Y<sub>3</sub>ScPt<sub>3</sub>Rh<sub>9</sub>C<sub>4</sub> [P-42m] was studied in ML-r2SCAN, where its r.m.s. Fermi speed equals 3.1 ×10⁵ m/s.
Within ML-r2SCAN, Ni<sub>14</sub>Pd<sub>7</sub>Pt<sub>3</sub>Rh<sub>6</sub> [P-1] is found to have a r.m.s. Fermi speed of 3.2 ×10⁵ m/s.
Within ML-r2SCAN, Ti<sub>5</sub>Nb<sub>2</sub> [C2/m] is found to have a r.m.s. Fermi speed of 2.3 ×10⁵ m/s.
Within ML-r2SCAN, Zr<sub>3</sub>VPt<sub>2</sub>MgAl<sub>2</sub> [Amm2] is found to have a r.m.s. Fermi speed of 2.6 ×10⁵ m/s.
Within ML-r2SCAN, Pd5RhAg4 [P4/mmm] is found to have a r.m.s. Fermi speed of 5.9 ×10⁵ m/s.
Within ML-r2SCAN, Ca<sub>8</sub>PuZnGaCo [P3m1] is found to have a r.m.s. Fermi speed of 1.9 ×10⁵ m/s.
YbNi<sub>4</sub>Au<sub>2</sub> [I4cm] was studied in ML-r2SCAN, where its r.m.s. Fermi speed equals 2.1 ×10⁵ m/s.
Ce<sub>5</sub>CuSn<sub>3</sub>Ir<sub>2</sub>Rh<sub>3</sub> [P6<sub>3</sub>/mcm] was studied in ML-r2SCAN, where its r.m.s. Fermi speed equals 1.3 ×10⁵ m/s.
Within ML-r2SCAN, Sr<sub>3</sub>Ta<sub>4</sub>V<sub>6</sub>Pd<sub>8</sub>Rh<sub>12</sub> [P6/mmm] is found to have a r.m.s. Fermi speed of 2.5 ×10⁵ m/s.
Within ML-r2SCAN, Ca<sub>5</sub>Ag<sub>2</sub> [C2/c] is found to have a r.m.s. Fermi speed of 3.8 ×10⁵ m/s.
Gd<sub>3</sub>TmTa<sub>3</sub>Mn<sub>6</sub>Al<sub>16</sub>Fe<sub>9</sub> [C2] was studied in ML-r2SCAN, where its r.m.s. Fermi speed equals 1.8 ×10⁵ m/s.
Within ML-r2SCAN, Zr<sub>6</sub>Ti<sub>9</sub>VCr<sub>13</sub>Ge<sub>2</sub>C<sub>9</sub> [C2/c] is found to have a r.m.s. Fermi speed of 1.5 ×10⁵ m/s.
Ca<sub>3</sub>In<sub>2</sub>SnPd<sub>2</sub>Pt [P2<sub>1</sub>3] was studied in ML-r2SCAN, where its r.m.s. Fermi speed equals 4.2 ×10⁵ m/s.
Within ML-r2SCAN, PtBi2Sn2Sb2 [C2/m] is found to have a r.m.s. Fermi speed of 7.5 ×10⁵ m/s.
Within ML-r2SCAN, Y6PdAl2 [Immm] is found to have a r.m.s. Fermi speed of 1.8 ×10⁵ m/s.
Within ML-r2SCAN, ScCuTiRu [P4mm] is found to have a r.m.s. Fermi speed of 4.0 ×10⁵ m/s.
Within ML-r2SCAN, MnNbSi<sub>4</sub> [C2/m] is found to have a r.m.s. Fermi speed of 4.8 ×10⁵ m/s.
HfCuAl2 [P4/mmm] was studied in ML-r2SCAN, where its r.m.s. Fermi speed equals 7.0 ×10⁵ m/s.
Within ML-r2SCAN, Sr2MgPt2Ag3 [C2/m] is found to have a r.m.s. Fermi speed of 6.6 ×10⁵ m/s.
Within ML-r2SCAN, YAu<sub>4</sub>Sn<sub>6</sub> [P-6m2] is found to have a r.m.s. Fermi speed of 6.4 ×10⁵ m/s.
Within ML-r2SCAN, Pt2Cu [C2/m] is found to have a r.m.s. Fermi speed of 4.0 ×10⁵ m/s.
Within ML-r2SCAN, Ca6Ga2Cu [Immm] is found to have a r.m.s. Fermi speed of 2.8 ×10⁵ m/s.
Y<sub>4</sub>Mg<sub>5</sub>InGaRh<sub>3</sub> [P4/mmm] was studied in ML-r2SCAN, where its r.m.s. Fermi speed equals 4.5 ×10⁵ m/s.
Within ML-r2SCAN+rVV10, AgSnGe<sub>2</sub> [Cmmm] is found to have a r.m.s. Fermi speed of 11 ×10⁵ m/s.